{"compound": "amorphous Sc0.8Sm0.2O0.91N0.39 on monolayer MoS2", "method": "ML-r2SCAN with hybrid band edges", "remark": "a learned potential made the glass; this method failed a lab check; 4f levels left out", "conduction-edge offset (Sc₀.₈Sm₀.₂O₀.₉₁N₀.₃₉ minus MoS₂) [eV]": 2.5}